Estimates from a network trained on simulations (not simulated directly):

formula & space group & method & mean electron mass [m_e] \\
\hline
Br$_{6}$Cl$_{6}$CsTl$_{6}$U & No. 12 & ML-r2SCAN+rVV10 & 12.9 \\
C$_{5}$H$_{5}$ClN$_{2}$ & No. 14 & ML-r2SCAN+rVV10 & 4.6 \\